Estimated by a model fitted to DFT

| Compound | Space group | Case | Functional | Result |
|---|---|---|---|---|
| zircon-type HfSiO4 | - | As substituting for O next to a Be_i interstitial | surrogate HSE06 | binding energy (positive if they attract) (As_O(+5) + Be_i(+2) → As_O–Be_i(+7)) -2.18 eV |
| θ-Al2O3 | - | complex of Be in place of one Al atom and substitutional Ta on the Al sublattice | ML-estimated HSE06 | pair binding energy for a Fermi level at the conduction band's bottom -0.02 eV |
| monoclinic ZrO2 | - | S occupying one O site immediately neighbouring La at a site normally held by Zr | estimated HSE06 | binding energy (positive if they attract) (La_Zr(-1) + S_O(+4) → La_Zr–S_O(+3)) 1.25 eV |
| 4H-SiC | - | nearest-neighbor pair of P at a C site and H replacing a C atom | estimated HSE06 | equilibrium binding energy at the conduction band's bottom 1.57 eV |
| 2H-WS2 | P63/mmc | Ga_W-Cr_i complex | estimated HSE06 | equilibrium binding energy at the valence band's top 1.68 eV |
| bixbyite Sc2O3 | - | Ti substituting for Sc beside substitutional As on the O sublattice | ML-estimated HSE06 | Fermi-level-dependent binding energy at the conduction band's bottom 0.41 eV |
| CaF2 | Fm-3m | Sb occupying one Ca site and the Y-on-Ca substitution on neighbouring sites | surrogate HSE06 | neutral binding energy 3.04 eV |
| wurtzite GaN | P63mc | hydrogen interstitial beside a chlorine atom occupying a nitrogen site | ML-HSE06 | pair binding energy (Cl_N(+2) + H_i(+1) → Cl_N–H_i(+3)) -0.79 eV |
| monoclinic HfO2 | - | Be_Hf-N_O complex | ML-HSE06 | binding energy (positive if they attract) (between neutral defects) 3.31 eV |
| zinc-blende GaAs | - | Sn_Ga-Y_Ga pair | surrogate HSE06 | binding energy (positive if they attract) (between neutral defects) -0.01 eV |
| alpha-quartz SiO2 | P3221 | gallium atom occupying a silicon site paired with a N_i interstitial | ML-estimated HSE06 | binding energy of the pair in charge state -2 -1.19 eV |
| diamond-cubic Ge | Fd-3m | one Mn atom in an interstitial position next to Bi at a site normally held by Ge | ML-estimated HSE06 | binding energy (positive if they attract) (Bi_Ge(+1) + Mn_i(0) → Bi_Ge–Mn_i(+1)) 0.15 eV |